However they are worded, all statements below give machine-learned estimates of the named method's results, not calculations or measurements. Some random noise has been added.

Using ML-estimated DFT-r2SCAN, we find that the interface segregation energy (lowest-energy interface site minus semiconductor bulk site) for an extra Na atom between lattice sites where Ti2AlN meets Si(001) (remark: an idealized interface) is -1.1 eV.
In the ML-estimated DFT-r2SCAN description of F at an interstitial site at the Ge(110) face beneath a layer of Ni3Sn4 (remark: an idealized interface), the solute segregation energy (energy with the dopant at its preferred interface site less that with it in the semiconductor) is -1.3 eV.
ML-estimated DFT-r2SCAN | the Nb interstitial at the junction of ZrSi2 and Si(110) (remark: an idealized interface) | segregation energy per dopant atom | -2.07 eV
Next is an interface between Pt and Si(110) containing a single Be atom replacing Si (remark: an idealized interface), where ML-estimated DFT-r2SCAN puts the segregation energy at -2.3 eV.
Our ML-estimated DFT-r2SCAN estimate of the dopant segregation energy for an interface between MnSi and SiGe(001) containing B at a site normally held by Si (remark: an idealized interface) is about -0.8 eV.
If ML-estimated DFT-r2SCAN is used for an extra Cu atom between lattice sites sitting between the Y2In (relaxed from COD 1539401) film and the SiGe(001) surface (remark: an idealized interface), the resulting solute segregation energy (energy with the dopant at its preferred interface site less that with it in the semiconductor) is -2.2 eV.
Within ML-estimated DFT-r2SCAN, the interfacial dopant segregation energy for a substitutional In atom at the interface between V2H (relaxed from COD 2300580) and Si(001) (remark: an idealized interface) comes to about -1.7 eV.
